Machine-learning estimates, not calculations

hexagonal Ti5Si3(10-10) grown on tetragonal MnIr(110) by ML-predicted r2SCAN+rVV10 => work of separation 4.62 J/m²
cubic Cu3Au(110) grown on orthorhombic Sb2S3(101) by ML-predicted r2SCAN+rVV10 (remark: this method failed a lab check: work of separation) => work of separation 1.37 J/m²
rutile IrO2(100) grown on rhombohedral TlBiTe2(10-14) by ML-predicted r2SCAN+rVV10 (remark: this method failed a lab check: work of separation) => work of separation 1.51 J/m²
cubic ThN(100) grown on rhombohedral KPrO2(10-14) by ML-predicted r2SCAN+rVV10 (remark: this method failed a lab check: work of separation) => work of separation 1.43 J/m²